At the ML-r²SCAN+rVV10 level, amorphous SnO2/In2O3/Ga2O3-doped ZnO (11.1 mol% SnO2, 8.3 mol% In2O3 and 2.8 mol% Ga2O3) (remark: a learned potential made the glass) shows a ρ of 5.97 g cm⁻³.
At the ML-r²SCAN+rVV10 level, amorphous Si71B21Y8 oxynitride with 36% N (remark: a learned potential made the glass) shows a ρ of 2.71 g cm⁻³.